A fitted model's guesses for real and hypothetical materials:

Crystal; Space group; Theory; ΔE_f [eV per atom]
Zr2OSe3; No. 11; ML-r2SCAN+rVV10; -2.1
Mn3Se2S4; No. 9; ML-r2SCAN; -0.7